At the ML-r2SCAN+rVV10 with HSE06 band edges level, Pm-3m ScF3(110) on Cmc21 Ag5SbS4(110) shows a valence offset (film less substrate) of -5.04 eV.
At the ML-r2SCAN meta-GGA level, InTa on amorphous ZrO2 with 7 O/nm² between them (remark: a learned potential made the glass) shows a unrelaxed work of separation of 2.52 J/m².
At the ML-r2SCAN+rVV10 level, B-terminated NbB2(0001) covered by CuPd(110) (remark: this method failed a lab check) shows a work of separation of 3.72 J/m².
According to ML-r2SCAN with HSE06 band edges, a Zr3Cu4Si2/6H-SiC(000-1) Schottky contact (remark: this method failed a lab check) has an electron barrier of 0.65 eV.
At the ML-r2SCAN meta-GGA level, tetragonal PtLiSb (P42/mmc) shows a predicted band gap of 0.00 eV.
At the ML-r2SCAN+rVV10 level, orthorhombic NiCs2As2 (Cmcm) shows a predicted band gap of 0.60 eV.
At the ML-HSE06 + spin-orbit coupling level, the Ge0.09375Si0.90625/Sn0.03125Si0.96875 interface grown on Si0.25Ge0.75(001) (remark: this method failed a lab check) shows a hole barrier from the first layer into the second of 0.01 eV.
According to ML-r2SCAN with HSE06 band edges, a ScPd/Si(111) Schottky contact, with B segregated at the interface (remark: this method failed a lab check) has an electron barrier of 0.37 eV.
At the ML-r2SCAN+rVV10 level, trigonal AgLi2Br3 (P-3) shows a mean electron mass of 0.40 m_e.
At the ML-r2SCAN+U level, FeCo2Sb3 (P3m1) shows a predicted band gap of 0.00 eV.
According to an ML model of a dielectric-dependent hybrid + spin-orbit coupling, the β-Al0.5In0.25Ga1.25O3/β-AlGa0.5In0.5O3 interface grown on β-Al0.5Ga1.5O3(001) (remark: this method failed a lab check) has a hole barrier from the first layer into the second of 0.00 eV.
According to ML-r2SCAN+rVV10 with HSE06 band edges, the Ag(100)/monolayer GeSe contact (remark: this method failed a lab check) has an electron barrier of 0.73 eV.
At the ML-r2SCAN+rVV10 level, orthorhombic HgH4SO6 (Pna21) shows a mean electron mass of 0.66 m_e.
According to ML-r2SCAN+rVV10, Im-3m Na(110) on Fm-3m Yb(100) (remark: this method failed a lab check) has a work of separation of 0.74 J/m².
According to ML-r2SCAN+rVV10, orthorhombic MgGe2I6 (Fdd2) has an energy of formation of -0.59 eV/atom.
At the ML-r2SCAN meta-GGA level, FeAl7Nb8O32 (Pm) shows a mean lattice thermal conductivity with one isotope of each element at 300 K by the Boltzmann equation in r2SCAN of 8.2 W/(m K).